According to ML-r2SCAN shifted to the HSE06 gap, LiYSe2 (R-3m) has a n(589 nm) of 2.60.
According to ML-r2SCAN+U shifted to the HSE06 gap, AgAs2PIr2O12 (P2_12_12_1) has a n(589 nm) of 2.03.
At the ML-r2SCAN+rVV10 shifted to the HSE06 gap level, K2SiAs2 (Ibam) shows a n(589 nm) of 2.82.
According to ML-r2SCAN+U shifted to the HSE06 gap, YCoB5O10 (P2_1/c) has a n(589 nm) of 1.74.
At the ML-r2SCAN+rVV10 shifted to the HSE06 gap level, Au2InAsTe4 (P1) shows a n(589 nm) of 4.69.
According to ML-r2SCAN shifted to the HSE06 gap, Ti3Sn9N16 (Fd-3m) has a n(589 nm) of 2.81.
According to ML-r2SCAN shifted to the HSE06 gap, K2(RuF6)F2 (P31m) has a n(589 nm) of 1.64.
At the ML-r2SCAN shifted to the HSE06 gap level, strontium orthovanadate (Sr3V2O8) (Amm2) shows a n(589 nm) of 1.96.
According to ML-r2SCAN shifted to the HSE06 gap, Cs2NaBrF6 (I4/mmm) has a n(589 nm) of 1.62.
According to ML-r2SCAN+rVV10 shifted to the HSE06 gap, K4ThP2S7 (P321) has a n(589 nm) of 2.20.
According to ML-r2SCAN+rVV10 shifted to the HSE06 gap, YCl4 (C2/m) has a n(589 nm) of 1.72.
At the ML model of an independent-particle absorption spectrum (r2SCAN, shifted to HSE06's gap) level, Nd3FeGaS7 (P6_3) shows a n(589 nm) of 2.53.
At the ML-r2SCAN shifted to the HSE06 gap level, LiBrF6 (C2/m) shows a n(589 nm) of 1.82.
At the ML-r2SCAN+rVV10 shifted to the HSE06 gap level, BaNa3Ca4SnBr15 (P-3m1) shows a n(589 nm) of 1.86.
According to ML-r2SCAN+rVV10 shifted to the HSE06 gap, titanium(IV) fluoride (TiF4) (P2_1/c) has a n(589 nm) of 1.61.
According to ML-r2SCAN+rVV10 shifted to the HSE06 gap, Tl3Y2ScO6 (C2/m) has a n(589 nm) of 2.58.
At the ML-r2SCAN shifted to the HSE06 gap level, BaSrCaSn3O9 (P-1) shows a n(589 nm) of 1.98.
According to ML-r2SCAN shifted to the HSE06 gap, Tb2Ga6Se8S3 (P-1) has a n(589 nm) of 2.73.
At the ML-r2SCAN+U shifted to the HSE06 gap level, Fe2Mo3O8 (Cmc2_1) shows a n(589 nm) of 2.88.
At the ML-r2SCAN shifted to the HSE06 gap level, palladium monogermanide (PdGe) (P2_13) shows a n(589 nm) of 4.51.
According to ML-r2SCAN shifted to the HSE06 gap, Li2NdLaS4 (P2/m) has a n(589 nm) of 2.46.
At the ML-r2SCAN+U+rVV10 shifted to the HSE06 gap level, SiGe2F12 (P2_1/c) shows a n(589 nm) of 1.42.
According to ML-r2SCAN+rVV10 shifted to the HSE06 gap, Sr3LaInSe6 (R-3c) has a n(589 nm) of 2.69.
At the ML-r2SCAN+U shifted to the HSE06 gap level, NaCo2O4 (P2_1/m) shows a n(589 nm) of 2.74.
At the ML-r2SCAN shifted to the HSE06 gap level, Ca7Y6SeF30 (R-3) shows a n(589 nm) of 1.63.
At the ML-r2SCAN shifted to the HSE06 gap level, NaPdAlO4 (Imma) shows a n(589 nm) of 2.28.
At the ML-r2SCAN+rVV10 shifted to the HSE06 gap level, Rb2TcI5Br (I4mm) shows a n(589 nm) of 2.80.
At the ML-r2SCAN shifted to the HSE06 gap level, Cs2Cl4O11 (P2_1/c) shows a n(589 nm) of 1.66.
At the ML-r2SCAN+rVV10 shifted to the HSE06 gap level, Ca2H2IF (P23) shows a n(589 nm) of 2.04.
According to ML-r2SCAN+rVV10 shifted to the HSE06 gap, Ba4BeTe2S5 (P63mc) has a n(589 nm) of 2.69.
According to ML-r2SCAN+rVV10 shifted to the HSE06 gap, C8H18Cl2Cu2O2Zn (P-1) has a n(589 nm) of 1.69.
According to ML-r2SCAN shifted to the HSE06 gap, FrSeO2F (P2_1/m) has a n(589 nm) of 1.71.